Machine-learning estimates, not calculations

- Nb4AlC3(0001)/Ti3Al(0001) stack: ML-estimated r²SCAN+rVV10 work of separation 4.47 J/m²